Approximate values: calculated results with some random noise added.

The predicted binding energy (positive if they attract) (between neutral defects) for a pair made of a N-on-O substitution and a F interstitial defect in α-quartz silicon(IV) oxide (remark: N_O–F_i can rearrange into a lower defect; F_i can rearrange into a lower defect), using approximate hybrid DFT (HSE06), is 2.70 eV.
Here the lowest energy found relative to the nearest pair (charge -2, 5.36 Å apart) for Sr on La's site next to Sr on La's site in rhombohedral LaAlO3 (R-3c) is given by approximate DFT (r2SCAN) as 0.10 eV.
For a system consisting of N vacancy in wurtzite AlN (P63mc), the approximate PBE0 transition level above valence band (+3/+2) is 1.0 eV.
The entry for a pair made of an Al-on-La substitution and interstitial O in hexagonal lanthanum sesquioxide (P-3m1) records the approximate hybrid DFT (HSE06) binding energy (positive if they attract) (between neutral defects) as -0.33 eV.
System: the PtSTe/hafnium disulfide vdW heterojunction (remark: unreliable, as it has next to no gap); functional: approximate r2SCAN+rVV10 with HSE06 band edges; electron barrier from the lower sheet into the upper: 0.9 eV.
Checked the approximate hybrid DFT (HSE06) migration barrier (along [0 0 1]) for migration of the Ta interstitial in zircon-type hafnium(IV) silicate (5+ charge state) and got 1.21 eV.
Approximate r2SCAN+rVV10 with HSE06 band edges | InOCl on LaOCl | electron barrier from the lower sheet into the upper | about -2.51 eV
When Al in place of Ga or In at the interface of In0.25Ga0.75N on GaN(0001) (0.71×10¹⁴ per cm²) is treated with approximate DFT (r2SCAN), the segregation energy (from the interior of GaN) is -0.07 eV.
In this work, the transition level above valence band (+1/0) for a pair made of a La-on-Zr substitution and a Ti-on-Hf substitution in ordered Hf0.5Zr0.5O2 (Pc, atomically ordered alloy) (remark: the host may rearrange around La_Zr–Ti_Hf(+1)) at the approximate hybrid DFT (HSE06) level is 0.40 eV.
What does approximate PBE0 give for the transition level above valence band (+3/0) of a pair made of a C-on-O substitution and a Ge-on-In substitution in bixbyite diindium trioxide (remark: at or just beyond a band edge in HSE06)? about 3.05 eV.
Within the approximate DFT (r2SCAN) approximation, the binding energy (positive if they attract) (C_Si(0) + N_Si(0) → C_Si–N_Si(0)) for a pair made of a substitutional C dopant and a substitutional N dopant in elemental silicon takes the value about 0.68 eV.
